# Values estimated by a neural network for materials that may not exist (not calculations)

ML-r²SCAN predicts that SrLi2O2 in I4/mmm has a hole effective mass in the ab plane of 2.0 m₀.

ML-r2SCAN+U gives CrYNiO4 in P41 a hole effective mass in the ab plane of 8 m₀.

ML-r2SCAN+rVV10 gives Ca2B2Se6 in R-3 a hole effective mass in the ab plane of 1.7 m₀.

ML-r²SCAN gives F4MgNp3N8 in R-3m a hole effective mass in the ab plane of 6 m₀.

ML-r2SCAN+rVV10 gives Pd3P2O8 in P-3m1 a hole effective mass in the ab plane of 4 m₀.

ML-r2SCAN+rVV10 predicts that Co2GeSe4 in I-4 has a hole effective mass in the ab plane of 1.2 m₀.

ML-r2SCAN+rVV10 gives MgBaS2 in P63/mmc a hole effective mass in the ab plane of 1.5 m₀.

ML-r2SCAN+rVV10 gives GaGeS in R-3m a hole effective mass in the ab plane of 0.5 m₀.

ML-r²SCAN predicts that CaGe2B6 in R3m has a hole effective mass in the ab plane of 0.6 m₀.

ML-r2SCAN+U predicts that Cr2HgBaO8 in R-3 has a hole effective mass in the ab plane of 3 m₀.

ML-r²SCAN predicts that PdLiRb2H6 in P-3m1 has a hole effective mass in the ab plane of 3 m₀.

ML-r2SCAN+rVV10 gives CaK2O2 in R-3 a hole effective mass in the ab plane of 7 m₀.